Estimates from a network trained on simulations (not first-principles results).

Within ML-r²SCAN+rVV10, monolayer WSi2N4 on Sb(01-12) is found to have a unrelaxed work of separation of 0.32 J/m².
the GaN–a-Tm0.9Ti0.1O1.55 interface was studied in ML-r²SCAN with hybrid band edges (remark: a learned potential made the glass; this method failed a lab check; 4f levels left out), where its electron barrier equals 1.46 eV.
Within ML-r²SCAN+rVV10, Bi3Cu2GaCl14 [R3m] is found to have a formation energy of -1.07 eV/atom.
amorphous Ag8Pb53S19As20 was studied in ML-r²SCAN+rVV10 (remark: a learned potential made the glass), where its density equals 7.58 g/cm³.
Within ML-r²SCAN+rVV10 with HSE06 band edges, Al(001) on Na2O(110) (antifluorite structure) is found to have an electron barrier of 0.02 eV.
the Pd (001)/wolframite-type MgWO4 (010) interface was studied in ML-r²SCAN+rVV10 (remark: this method failed a lab check), where its work of separation equals 0.85 J/m².
Within ML-r²SCAN+rVV10, a film of Cu2CdSnTe4 (001) on Sb2S3 (100) (remark: this method failed a lab check) is found to have a work of separation of 0.27 J/m².
A germanium interstitial in germanium diselenide [P21/c] was studied in ML-r²SCAN+rVV10 with HSE06 band edges (remark: further charges may be stable), where its transition level above valence band (0/-1) equals 1.91 eV.
amorphous As50Mg32Sr18 oxide was studied in ML-HSE06 hybrid DFT (remark: a learned potential made the glass), where its estimated gap with tail states equals 4.71 eV.
Within ML-r²SCAN with HSE06 band edges, interstitial O in Sr3Ti2O7 [Fmm2] (remark: further charges may be stable) is found to have a transition level above valence band (+1/0) of 0.90 eV.
Within ML-r²SCAN+rVV10, In2P2S6 [Pc] (remark: without LO-TO splitting) is found to have a highest zone-center phonon of 585 cm-1.
The (110) surface of PbGeClF3 [P213] was studied in ML-r²SCAN+rVV10, where its ionization potential equals 6.86 eV.
Within ML-r2SCAN meta-GGA, the (001) surface of IrCo3Sc2 [Amm2] is found to have a work function of 3.48 eV.
Within ML-r2SCAN meta-GGA, the (41-50) surface of MoHf6N7 [P-6] is found to have a surface energy of 2.15 J/m2.
Within ML-r²SCAN+rVV10, monolayer phosphorene on Ga(010) is found to have a unrelaxed work of separation of 1.14 J/m².
V5MnMgBaO16 [Pnma] (T/K = 300) was studied in ML-r²SCAN+U, where its isotopically pure lattice thermal conductivity equals 1.81 W/(m K).
Within ML-r²SCAN+rVV10 with HSE06 band edges, Cr(110) on HfSiO4(100) (zircon structure) is found to have an electron barrier of 2.50 eV.
Within ML-r²SCAN+rVV10, Ga7P7H3Cl3 [C2/m] is found to have a formation energy of -0.58 eV/atom.
Within ML-r²SCAN+rVV10, the (01-18) surface of BiZn2KSe4 [R-3m] is found to have a surface energy of 0.39 J/m2.
The (011) surface of CuGdSrTe2S [Cmcm] (from the bulk band edges) was studied in ML-HSE06 hybrid DFT, where its ionization potential equals 5.56 eV.
Within ML-r²SCAN+rVV10, GaLa3Ge3 [Imm2] is found to have a formation energy of -0.89 eV/atom.
Within an ML model of the study of adsorption in HSE06 (starting from r²SCAN's structures), the (001) surface of InTi2ZrB [P4/mmm] is found to have an adsorption energy of O by HSE06 of -3.01 eV.
Within ML-r²SCAN+rVV10, GdHoTe2 [R3m] (remark: 4f levels left out) is found to have an estimated band gap of 0.00 eV.
the β-Al0.25In0.5Ga1.25O3/β-(AlxGa1−x)2O3 (x = 0.625) heterojunction, (−201) orientation, at the in-plane lattice constant of β-Ga2O3 was studied in an ML model of a dielectric-dependent hybrid with spin–orbit coupling (remark: this method failed a lab check), where its electron barrier from the first layer into the second equals 1.08 eV.